# A fitted model's guesses for possibly hypothetical materials (not calculations)

Calculations on the R-3m RbTbSe2(10-11)/I-42d CuInS2(110) heterojunction with ML-r2SCAN+rVV10 with HSE06 band edges (remark: 4f levels left out) yield a valence band discontinuity ΔEv (positive if higher in RbTbSe2) of -0.18 eV.
With ML-r2SCAN, we obtain for tetragonal Cu4In2Rh(001) (No. 139) a r²SCAN adsorption energy of S of -1.12 eV.
Calculations on P-3m1 Ti2O(01-11) on Pnnm OsAs2(010) with ML-r2SCAN+rVV10 (remark: this method failed a lab check) yield a work per unit area to separate the interface into two free surfaces of 2.70 J m-2.
Calculations on tetragonal BeFr3H5 (No. 140) with ML-HSE06 yield an estimated Eg of 3.46 eV.
With ML-r2SCAN+rVV10, we obtain for amorphous Si72Ni28 oxide (remark: a learned potential made the glass) a ΔE_form of -2.73 eV atom⁻¹.
With ML-r2SCAN, we obtain for cubic K2RbP(111) (No. 225) an ionization energy of 1.63 eV.
Calculations on AuMg (R3m) with ML-PBEsol yield an elastic shear modulus of 28.6 GPa.
With ML-r2SCAN, we obtain for Dy3AlO6 (Cmc21) (remark: without LO-TO splitting) an ω_max(Γ) of 762 1/cm.
Calculations on hexagonal MnLiP3O9 (No. 188) with ML-r2SCAN+U+rVV10 yield an estimated Eg of 4.64 eV.
Calculations on V4SiN2 (Cmcm) with ML-r2SCAN, quasi-harmonic to first order yield a r2SCAN-calculated average linear thermal expansivity at T = 300 K of 7.5 ppm/K.
With ML-r2SCAN, we obtain for monoclinic In3Cu2La2 (No. 12) an elastic shear modulus of 29.9 GPa.
Calculations on monoclinic AlTa3SmCsO11 (No. 13) with ML-r2SCAN+rVV10 yield a static dielectric constant of 17.2.
Calculations on amorphous Fe71Co13B16 with ML-r2SCAN (remark: a learned potential made the glass; the modulus is about 15% above a fully relaxed glass's) yield a Young's modulus (Y) of 168 GPa.
With ML-r2SCAN+rVV10, we obtain for orthorhombic PdCs2Br2Cl2 (No. 65) a hole mass of 6.0 m_e.
Calculations on Zr2Ni on O-terminated diamond(111) with ML-r2SCAN with HSE06 band edges (remark: this method failed a lab check) yield a Schottky barrier height for electrons of 3.62 eV.
With ML-r2SCAN+rVV10 with HSE06 band edges, we obtain for 1L PtTe2 contacted by TaC(100) (remark: this method failed a lab check) a Schottky barrier height for electrons of 0.53 eV.